Estimated by a model fitted to DFT

ML-estimated HSE06 predicts that a nearest-neighbor pair of a Be interstitial and Mo substituting for Zr in monoclinic ZrO2 has a binding energy for Mo_Zr(-1) + Be_i(-1) → Mo_Zr–Be_i(-2) of 0.64 eV.
estimated HSE06 gives boron in place of one carbon atom paired with a H_i interstitial in C in Fd-3m a binding energy (positive if they attract) (between neutral defects) of 3.61 eV.
ML-HSE06 gives the nearest-neighbour pair of the Te_N substitutional defect and substitutional Mn on the Si site in Si2N2O in Cmc21 a binding energy (positive if they attract) (Mn_Si(-2) + Te_N(-1) → Mn_Si–Te_N(-3)) of -0.11 eV.
ML-estimated HSE06 predicts that the 0 state of Mn_i in HfSiO4 in I41/amd (zircon-type) has a migration barrier of 0.48 eV.
estimated HSE06 predicts that Sr occupying one Ga site paired with the Cu-on-Ga substitution at nearest-neighbour distance in wurtzite GaN has a complex binding energy, Cu_Ga(0) + Sr_Ga(-1) → Cu_Ga–Sr_Ga(-1) of 0.63 eV.
surrogate DFT-HSE06 gives Ti on Si's site next to vanadium (V, which isn't a vacancy) on Si's site in 4H-SiC in P63mc a binding energy E_b for (Ti_Si-vanadium_Si)^{0} from Ti_Si^{0} + vanadium_Si^{0} (positive = bound) of 0.21 eV.
estimated HSE06 predicts that a complex of C in place of one O atom and P on the Zn site in wurtzite ZnO in P63mc has an equilibrium binding energy at mid-gap of 2.01 eV.
ML-HSE06 predicts that the Te_O-Li_i pair in low quartz (SiO2) has a binding energy of the pair in charge state +1 of 0.28 eV.